Mg4Al5Ga6Co6 in Fm-3m | ML-r2SCAN meta-GGA | plasma frequency 2.46 eV
Ca2ZnCu3 in P-3m1 | ML-r2SCAN meta-GGA | plasma frequency 4.98 eV
In5Sn3 in P4/mmm, no. 123 | ML-r2SCAN meta-GGA | plasma frequency 8.79 eV
Ca4InSi4 in C2/m | ML-r2SCAN meta-GGA | plasma frequency 2.37 eV
Co4Ir5Ru4Pt5 in P-1, no. 2 | ML-r2SCAN meta-GGA | plasma frequency 3.28 eV
ScMgFe4 in F-43m, no. 216 | ML-r2SCAN meta-GGA | plasma frequency 3.92 eV
Ta3Nb9S3N in R-3m, no. 166 | ML-r2SCAN meta-GGA | plasma frequency 3.08 eV
LaSc3Ni2Pd2 in C222, no. 21 | ML-r2SCAN meta-GGA | plasma frequency 3.40 eV
YPd3Si2 in C2/m, no. 12 | ML-r2SCAN meta-GGA | plasma frequency 2.97 eV
NaLi3N in Fd-3m | ML-r2SCAN meta-GGA | plasma frequency 3.87 eV
YSi2 (yttrium disilicide) in Imma, no. 74 | ML-r2SCAN meta-GGA | plasma frequency 4.96 eV
Ti6NbPt5 in P2/m | ML-r2SCAN meta-GGA | plasma frequency 3.41 eV
Ti3Nb10VGa2 in P-42m, no. 111 | ML-r2SCAN meta-GGA | plasma frequency 2.92 eV
Cu5GaAl2 in I4/mmm, no. 139 | ML-r2SCAN meta-GGA | plasma frequency 7.67 eV
Zr2Ni9Rh in P4/mmm, no. 123 | ML-r2SCAN meta-GGA | plasma frequency 2.75 eV
La2Ir3Al9 in Cmcm, no. 63 | ML-r2SCAN meta-GGA | plasma frequency 2.87 eV